Estimated by a model fitted to DFT

Crystal & Functional & Remark & Work of separation [J m⁻²] \\
\hline
Zr$_{3}$Al$_{3}$C$_{5}$(0001) on top of Ti$_{3}$B$_{4}$(001) & ML-estimated r2SCAN+rVV10 & - & 3.51 \\
Si$_{3}$N$_{4}$(0001) (β-silicon nitride type) covered by Pb(001) & ML-estimated r2SCAN+rVV10 & this method failed its lab check & 0.73 \\
LiGa(111) on top of B(10-11) & ML-estimated r2SCAN+rVV10 & this method failed a lab check: work of separation & 2.38 \\
I4/mmm In(110) on Fm-3m MgSe(100) & ML-estimated r2SCAN+rVV10 & this method failed a lab check: work of separation & 0.43 \\
orthorhombic perovskite-type SrHfO$_{3}$(001) covered by Sb(0001) & ML-estimated r2SCAN+rVV10 & this method failed a lab check: a work of adhesion's change between two substrates & 0.45 \\
rhombohedral Al$_{2}$O$_{3}$(01-12) on top of Sr$_{3}$BiN(110) & ML-estimated r2SCAN+rVV10 & - & 1.51 \\
cubic GeTe(110) on top of AgLaOS(001) & ML-estimated r2SCAN+rVV10 & - & 0.98 \\
TaN(10-11) [P-62m] on top of Nb$_{3}$Au(110) & ML-estimated r2SCAN+rVV10 & - & 4.31 \\
TaP(001) on top of α-W(111) & ML-estimated r2SCAN+rVV10 & - & 5.12 \\
Pd$_{7}$Se$_{4}$(010) on top of BaHCl(101) & ML-estimated r2SCAN+rVV10 & this method failed a lab check: work of separation & 0.88 \\
Th(100) on top of Ac(100) & ML-estimated r2SCAN+rVV10 & - & 1.63 \\
In(001) on top of VN(100) & ML-estimated r2SCAN+rVV10 & - & 0.81 \\
HfW$_{2}$(111) on top of W$_{2}$C(010) & ML-estimated r2SCAN+rVV10 & - & 5.84 \\
P4/nmm PbBrF(001) on P42/mnm MgH2(110) & ML-estimated r2SCAN+rVV10 & - & 0.25 \\
LuIr$_{2}$(111) on top of HfS$_{2}$(0001) & ML-estimated r2SCAN+rVV10 & this method failed a lab check: work of separation & 1.65 \\
Ag(100) on top of Sr$_{2}$NBr(0001) & ML-estimated r2SCAN+rVV10 & this method failed a lab check: work of separation & 0.43 \\